Estimated by a model fitted to DFT

surrogate r2SCAN+rVV10 gives trigonal SrZn2As2(0001) on top of hexagonal lanthanum fluoride selenide (0001) a work per unit area to separate the interface into two free surfaces of 0.8 J/m^2.
surrogate r2SCAN+rVV10 gives Pnma Nb2C(100) on Pna21 ZnCl2(110) (remark: this method failed a lab check: work of separation) a work per unit area to separate the interface into two free surfaces of 1.7 J/m^2.
surrogate r2SCAN+rVV10 gives Ba(110) on NbO(110) (niobium monoxide structure) (remark: this method has passed no lab check, and failed one on pairs that react) a reversible work per unit area to separate the interface into two free surfaces of 1.8 J/m^2.
surrogate r2SCAN+rVV10 predicts that cubic SrPd2(110) on top of hexagonal zirconium diboride (10-11) has a work per unit area to separate the interface into two free surfaces of 2.8 J/m^2.
surrogate r2SCAN+rVV10 gives R-3c TeO3(01-12) on C2/c BiVO4(010) a work per unit area to separate the interface into two free surfaces of 1.9 J/m^2.
surrogate r2SCAN+rVV10 gives hexagonal yttrium diboride (11-20) on top of cubic sodium sulfide (111) (remark: this method failed a lab check: work of separation) a work per unit area to separate the interface into two free surfaces of 0.9 J/m^2.
surrogate r2SCAN+rVV10 predicts that antifluorite potassium telluride (110) on top of cubic indium antimonide (110) has a work per unit area to separate the interface into two free surfaces of 0.4 J/m^2.
surrogate r2SCAN+rVV10 predicts that bcc cesium(110) on top of hexagonal zirconium(0001) has a work per unit area to separate the interface into two free surfaces of 0.8 J/m^2.
surrogate r2SCAN+rVV10 gives monoclinic tantalum triselenide (001) on top of L21 Co2FeAl(111) a work per unit area to separate the interface into two free surfaces of 2.4 J/m^2.
surrogate r2SCAN+rVV10 gives monoclinic Pt3Si(11-1) on top of orthorhombic beryllium silicon nitride (100) (remark: this method failed a lab check: work of separation) a work per unit area to separate the interface into two free surfaces of 3.1 J/m^2.
surrogate r2SCAN+rVV10 predicts that cubic silicon(100) on top of orthorhombic La2TiO5(001) has a work per unit area to separate the interface into two free surfaces of 2 J/m^2.
surrogate r2SCAN+rVV10 predicts that P63/mmc ZrNi3(0001) on Fm-3m Rh(111) has a work per unit area to separate the interface into two free surfaces of 5.3 J/m^2.
surrogate r2SCAN+rVV10 gives nickel(001) deposited on strontium oxide (110) (rock salt structure) (remark: this method failed a lab check: a work of adhesion's change between two substrates) a reversible work per unit area to separate the interface into two free surfaces of 1.7 J/m^2.
surrogate r2SCAN+rVV10 gives cubic gallium antimonide (100) on top of rock-salt nickel oxide (100) a work per unit area to separate the interface into two free surfaces of 1 J/m^2.
surrogate r2SCAN+rVV10 gives bcc potassium(100) on top of rhombohedral Bi2Te2Se(0001) (remark: this method failed a lab check: work of separation) a work per unit area to separate the interface into two free surfaces of 0.6 J/m^2.
surrogate r2SCAN+rVV10 predicts that trigonal SrMg2Sb2(0001) on top of half-Heusler LiAlSi(110) has a work per unit area to separate the interface into two free surfaces of 0.9 J/m^2.
surrogate r2SCAN+rVV10 predicts that Cmcm YGe(010) on P-421m AgYTe2(100) (remark: this method failed a lab check: work of separation) has a work per unit area to separate the interface into two free surfaces of 1 J/m^2.
surrogate r2SCAN+rVV10 predicts that orthorhombic MgTe2O5(010) on top of trigonal SrZn2P2(0001) has a work per unit area to separate the interface into two free surfaces of 0.7 J/m^2.
surrogate r2SCAN+rVV10 gives Li(110) on YPO4(100) (zircon structure) (remark: this method failed a lab check: a work of adhesion's change between two substrates) a reversible work per unit area to separate the interface into two free surfaces of 1.1 J/m^2.
surrogate r2SCAN+rVV10 predicts that Im-3m W(111) on Pm-3m SrTiO3(110) (remark: this method failed a lab check: work of separation) has a work per unit area to separate the interface into two free surfaces of 2.1 J/m^2.
surrogate r2SCAN+rVV10 gives nickel(001) deposited on Ti-terminated titanium silicon carbide (0001) (312 MAX structure) (remark: this method has passed no lab check, and failed one on pairs that react) a reversible work per unit area to separate the interface into two free surfaces of 5.3 J/m^2.
surrogate r2SCAN+rVV10 gives La(001) on Ta3N5(011) (pseudobrookite structure) (remark: this method failed its lab check) a reversible work per unit area to separate the interface into two free surfaces of 2.5 J/m^2.
surrogate r2SCAN+rVV10 predicts that tetragonal lead titanate (100) on top of emplectite BiCuS2(001) has a work per unit area to separate the interface into two free surfaces of 0.6 J/m^2.
surrogate r2SCAN+rVV10 gives monoclinic aluminum niobate (001) on top of orthorhombic YCuS2(100) a work per unit area to separate the interface into two free surfaces of 0.6 J/m^2.